Output of a DFT surrogate for materials that may not exist.

Sn₂Co₂Ga₁₀Mg₃Sr in P3̄m1, no. 164 | ML-r²SCAN | reflectance (450 nm): 64 %
AlYHf in Imma, no. 74 | ML-r²SCAN | reflectance (450 nm): 52 %
Ba2Ge4InBi3 in P-4m2 | ML-r2SCAN+rVV10 | reflectance (450 nm): 57 %
AuPtLaSi₂ in P4/nmm, no. 129 | ML-r²SCAN | reflectance (450 nm): 45 %
Zn₂Ca₃H₃ in Cmcm, no. 63 | ML-r²SCAN | reflectance (450 nm): 37 %
Cu₆V₅TmGe₆B₄ in C2/m, no. 12 | ML-r²SCAN | reflectance (450 nm): 48 %
ZnSn₆Se₂ in P6̄2m, no. 189 | ML-r²SCAN | reflectance (450 nm): 67 %
CuMn₂ScHf₆C₂ in Pmmm, no. 47 | ML-r²SCAN | reflectance (450 nm): 45 %